SiOs₁.₀₁₇B₀.₀₁₅; ML-estimated transverse sound velocity; 2.08 km/s

The ML-estimated band gap associated with Zr0.54Ta1.46N3.03O0.12 is 1.1 eV.

Room-temperature ML-estimated electronic permittivity of GaSbAs₂: 15.2

Here we consider Zr₂Ru, which has an ML-estimated Debye characteristic temperature of 277 K.